Surrogate-model predictions

| formula | case | theory | remark | result |
|---|---|---|---|---|
| monoclinic HfO2 | Cr_i-Cu_i complex | ML-estimated HSE06 | shallow levels aren't counted | transition level above valence band (+6/+5) 0.67 eV |
| α-Al2O3 | first-neighbour pair formed by Fe at a site normally held by Al and Se at a site normally held by O | surrogate HSE06 | shallow levels aren't counted | E(0/-1) − E_VBM 4.37 eV |